Values estimated by a neural network for materials that may not exist (not first-principles results).

We ran ML-r²SCAN+rVV10 on KCuY2Se4 (130) (Cmcm, orthorhombic) and found that its ionization energy is 4.52 eV.